| Crystal | Symmetry | Case | Theory | Remark | (0/-1) defect level above the top of the valence band [eV] |
|---|---|---|---|---|---|
| Li8P2Te | I4_1md | Te self-interstitial | ML-HSE06 | further charges may be stable | 1.76 |
| AgCaSbTe3 | P2_1/m | Li substituting for Ca | ML-HSE06 | further charges may be stable | 0.00 |
| Li3AlF6 | Pna21 | Mg on Al's site | ML-HSE06 | further charges may be stable | 1.87 |
| Zn2CaAsP | P-1 | Zn monovacancy | ML-HSE06 | further charges may be stable | 0.01 |
| InScS3 | Cmc2_1 | S antisite on the In site | ML-r²SCAN+rVV10 with HSE06 band edges | further charges may be stable | 1.08 |
| Si | Fd-3m | interstitial H | ML-r2SCAN | further charges may be stable | 0.93 |
| Sr3B2O6 | R-3c | Li substituting for Sr | ML-DD-RSH-CAM | further charges may be stable | 2.42 |
| SmOF | R-3m | N substituting for O | ML-HSE06 | further charges may be stable; 4f levels left out | 2.31 |
| Pr2(HPO3)3·H2O | P2_1/c | Zr substituting for Pr | ML-r²SCAN with HSE06 band edges | further charges may be stable; 4f levels left out | 6.60 |
| Tl2Se3 | P6_1 | Se monovacancy | ML-DD-RSH-CAM | further charges may be stable | 0.98 |
| CdAlNpO6 | P-31c | N on O's site | ML-DD-RSH-CAM | further charges may be stable | 2.64 |
| ordered GeSe0.875S0.125 | Cc | Ge antisite on the S site | ML-HSE06 | further charges may be stable | 0.54 |
| Sn2Zr3Se8 | C2/m | Cr substituting for Zr | ML-DD-RSH-CAM | further charges may be stable | 0.09 |
| HfO2 | Pnma | Nb substituting for Hf | ML-r²SCAN with HSE06 band edges | further charges may be stable | 4.15 |
| Bi2MgO6 | P42/mnm | Sr on Bi's site | ML-r²SCAN with HSE06 band edges | further charges may be stable | 0.86 |
| In5CdTl3Li2GeSe12 | P2_1/c | Al substituting for Cd | ML-r²SCAN+rVV10 with HSE06 band edges | further charges may be stable | 1.49 |
| Zn3BeTe4 | I-42m | Te on Zn's site | ML-r²SCAN with HSE06 band edges | further charges may be stable | 1.48 |
| ScVO4 | I41/a | Si on V's site | ML-r²SCAN with HSE06 band edges | further charges may be stable | 0.94 |
| Ba2CaTeO6 | Fm-3m | K on Ba's site | ML-DD-RSH-CAM | further charges may be stable | 1.62 |
| Cd3K2F8 | C2/m | Li substituting for Cd | ML-DD-RSH-CAM | further charges may be stable | 4.29 |
| CdSr2As2 | Cmc2_1 | Ir substituting for As | ML-HSE06 | further charges may be stable | 0.63 |
| HfCr2GeSe6 | Fdd2 | Cr monovacancy | ML-HSE06 | further charges may be stable | 0.28 |
| AgPO4 | Cc | P monovacancy | ML-HSE06 | further charges may be stable | 1.55 |
| C2H6OSe | P-1 | C on H's site | ML-r²SCAN+rVV10 with HSE06 band edges | further charges may be stable | 3.36 |